ML-r2SCAN gives Gd2CaSe2F4 (space group I4/mmm, No. 139) a valence-band hole effective mass of 0.63 m_0.

ML-r2SCAN with HSE06's shift gives amorphous Fe43Al32Si25 oxide (remark: a learned potential made the glass; this method failed a lab check) an estimated Tauc band gap of 4.29 eV.

ML-r2SCAN predicts that Li9Mn2N8 (space group Cm) has a bulk modulus B of 81 GPa.

ML-r2SCAN+rVV10 gives Si3P4 (space group P63/mcm) an estimated bandgap energy of 0.14 eV.